Surrogate-model predictions for materials that may not exist:

We ran ML-HSE06 on Va_P in TiFe15P64 (space group C2, No. 5) (remark: further charges may be stable) and found that its (0/-) charge transition level above the VBM is 0.9 eV.
When interstitial O in BaZn(CO3)2 (space group R-3) is calculated with ML-r2SCAN with HSE06 band edges (remark: further charges may be stable), the (0/-) charge transition level above the VBM is 2.2 eV.
When N_S in AgGaS2 (space group I-42d, No. 122) is calculated with ML-r2SCAN with HSE06 band edges (remark: further charges may be stable), the (0/-) charge transition level above the VBM is 0.7 eV.
We ran ML-HSE06 on B_Si in SiSeO (space group Cmmm, No. 65) (remark: further charges may be stable) and found that its (0/-) charge transition level above the VBM is 0.9 eV.
We ran ML-r2SCAN with HSE06 band edges on C_O in Mg3NiTi4O12 (space group R-3, No. 148) (remark: further charges may be stable) and found that its (0/-) charge transition level above the VBM is 2.9 eV.
We ran ML-r2SCAN+rVV10 with HSE06 band edges on O on Zn's site in Zn4OSe3 (space group R3m) (remark: further charges may be stable) and found that its (0/-) charge transition level above the VBM is 1.1 eV.
When Fe_Ga in Ga2Se3 (space group Cc, No. 9) is calculated with ML-r2SCAN with HSE06 band edges (remark: further charges may be stable), the (0/-) charge transition level above the VBM is 1.0 eV.
When Cl on S's site in Ge2S3 (space group Cmcm) is calculated with ML-r2SCAN+rVV10 with HSE06 band edges (remark: further charges may be stable), the (0/-) charge transition level above the VBM is 1.6 eV.
When Mg_In in Cs3In(PO4)2 (space group P21, No. 4) is calculated with ML-HSE06 (remark: further charges may be stable), the (0/-) charge transition level above the VBM is 1.0 eV.
When N on O's site in Sc2O3 (space group Ia-3) is calculated with ML-r2SCAN (remark: further charges may be stable), the (0/-) charge transition level above the VBM is 2.1 eV.
When As vacancy in AlAs (space group F-43m) is calculated with ML-HSE06 (remark: further charges may be stable), the (0/-) charge transition level above the VBM is 1.5 eV.
We ran ML-HSE06 on interstitial N in GaAl7N8 (space group Cm) (remark: further charges may be stable) and found that its (0/-) charge transition level above the VBM is 2.9 eV.